Machine-learning estimates, not calculations

With estimated HSE06, we obtain for the B_C substitutional defect directly beside one Pt atom in place of a host C atom in 3C-SiC (remark: shallow levels aren't counted) a +3/+2 ionization level above the VBM of 0.39 eV.